Learned estimates of DFT results for possibly hypothetical materials (not simulated directly).

La4FeIn [C2/m], (10-1) surface / ML-r2SCAN / E_surf: 0.71 J/m^2
antimony(0001) coating on vanadium carbide (110) / ML-r2SCAN+rVV10 (remark: this method failed a lab check) / ideal work of separation: 1.72 J/m^2